Machine-learning estimates for real and hypothetical materials (not simulated directly):

Nd2MoO6 (C2/c, monoclinic) by ML-r2SCAN shifted to the HSE06 gap => ν_d 24.5
cobalt oxyfluoride (CoOF) (P42/m, tetragonal) by ML-r2SCAN+U shifted to the HSE06 gap => ν_d 7.9
Na4AsP3H8Se2S6 (C2/m, monoclinic) by ML-r2SCAN+rVV10 shifted to the HSE06 gap => ν_d 13.5
Li2UTiO6 (P42/m) by ML-r2SCAN shifted to the HSE06 gap => ν_d 24.8
C12H14BiF2N2O8 (C2/m, monoclinic) by ML-r2SCAN+rVV10 shifted to the HSE06 gap => ν_d 27.8
C16H19IO3Se (P-1, triclinic) by ML-r2SCAN+rVV10 shifted to the HSE06 gap => ν_d 23.2
Li2Ba2CeO5 (P1, triclinic) by ML-r2SCAN shifted to the HSE06 gap => ν_d 29.3
CaMgCl4 (P4/nbm) by ML-r2SCAN shifted to the HSE06 gap => ν_d 46.9
ScYO3 (C2/c, monoclinic) by ML-r2SCAN shifted to the HSE06 gap => ν_d 42.7
Cs3U2S6(TaS4) (C2/c, monoclinic) by ML-r2SCAN shifted to the HSE06 gap => ν_d 6.03
Fr6AgH3Cl2 (C2/m) by ML-r2SCAN+rVV10 shifted to the HSE06 gap => ν_d 9.5
Cr3Sn3Bi4O19 (P-1, triclinic) by ML-r2SCAN shifted to the HSE06 gap => ν_d 10.4
CsRbAl2Cl8 (R-3, rhombohedral) by ML-r2SCAN+rVV10 shifted to the HSE06 gap => ν_d 53.7
KNaSr2(BO3)2 (C2/m) by ML-r2SCAN shifted to the HSE06 gap => ν_d 62.1
Nd4Sn3O12 (P-1, triclinic) by ML-r2SCAN shifted to the HSE06 gap => ν_d 38.0
NiGe2F6 (C2/c, monoclinic) by ML-r2SCAN+U+rVV10 shifted to the HSE06 gap => ν_d 36.5
B2(AsO4)(OH) (Pnnm, orthorhombic) by ML-r2SCAN+U shifted to the HSE06 gap => ν_d 51.7
Ra2CaWO6 (Pmmn, orthorhombic) by ML-r2SCAN shifted to the HSE06 gap => ν_d 28.2
Sm2(O2)Br2 (C2/m, monoclinic) by ML-r2SCAN+rVV10 shifted to the HSE06 gap => ν_d 36.7
NaMg2Al4Ga3F26 (P3, trigonal) by ML-r2SCAN shifted to the HSE06 gap => ν_d 123
K2NaInI6 (Fm-3m, cubic) by ML-r2SCAN+rVV10 shifted to the HSE06 gap => ν_d 10.9
Ca(SO)2(FeO4)2 (P21/c, monoclinic) by ML-r2SCAN+U shifted to the HSE06 gap => ν_d 17.9
NH4KBr2 (C222, orthorhombic) by ML-r2SCAN shifted to the HSE06 gap => ν_d 38.1
FrSc3Ga3Se5S5 (P21/c) by ML-r2SCAN+rVV10 shifted to the HSE06 gap => ν_d 9.3
Mg5At5Cl3F2 (C2/m, monoclinic) by ML-r2SCAN shifted to the HSE06 gap + SOC => ν_d 15.1
P10H8Cl2Br2N2Pt (C2/c, monoclinic) by ML-r2SCAN+rVV10 shifted to the HSE06 gap => ν_d 12.5
K2NaInBr6 (I4/m, tetragonal) by ML-r2SCAN+rVV10 shifted to the HSE06 gap => ν_d 22.9
Na3Cd2TaO6 (C2/m, monoclinic) by ML-r2SCAN+rVV10 shifted to the HSE06 gap => ν_d 30.5
C12H16K2N12O16Zn (C2/m, monoclinic) by ML-r2SCAN+rVV10 shifted to the HSE06 gap => ν_d 44.0
Na2Y2PaS6 (C2/m) by ML-r2SCAN+rVV10 shifted to the HSE06 gap => ν_d 15.1
NH4NaBr2 (I41/amd) by ML-r2SCAN shifted to the HSE06 gap => ν_d 37.1
Sr2SeTe (P4/mmm, tetragonal) by ML-r2SCAN shifted to the HSE06 gap => ν_d 11.3